Values estimated by a neural network for known or invented materials

Calculations on a N monovacancy in Sn3BN5 [Pbam] (in the growth that favours it most) with ML-r²SCAN with HSE06 band edges (remark: further charges may be stable) yield a formation energy with Fermi level in mid gap of 0.3 eV.